Wherever a method is named below, the value is a machine-learned estimate of what it would give, not a calculation or measurement. Some random noise has been added.

Here the pair binding energy (positive means attraction) for neutral defects for Pd on Hf's site next to interstitial Li in monoclinic HfO2 (P21/c) is given by ML-estimated HSE06 as 5.63 eV.
Going by ML-estimated HSE06, the total binding energy (energy released on assembling the neutral cluster from isolated neutral defects) for the dopant-decorated vacancy AsSb3V in diamond-cubic Ge should be 6.13 eV.
For a-Sc₀.₉Hf₀.₁O₁.₅₅ on Si(100) with a single Al atom replacing Si at the interface (remark: an idealized interface; a learned potential made the glass), the segregation energy (best interface site versus semiconductor bulk, negative values favour pile-up) at the ML-estimated r2SCAN level of theory is -1.4 eV.
The interstitial trapping energy that ML-estimated HSE06 assigns to Ge containing the Mn interstitial attached to a vacancy with four Sn on neighbouring lattice sites (remark: all defects neutral) is 1.9 eV.
System: a pair of adjacent defects in 1L-MoSe₂ comprising P substituting for Mo and one H atom adsorbed on the sheet (remark: all defects neutral); functional: ML-estimated HSE06; defect-pair binding energy: 2.0 eV.
Here the complex binding energy for neutral pair from neutral constituents (positive = bound) for a substitutional Pt atom neighboring a substitutional Cl atom in diamond cubic Si (Fd-3m) is given by ML-estimated HSE06 as about 2.26 eV.
The short answer is that the ML-estimated r2SCAN work of separation after relaxation for NiSi₂(111) covered first with 1.0e15 atoms/cm² of Mg and then with Ag(111) (remark: not checked against measurements) is about 1.9 J m-2.
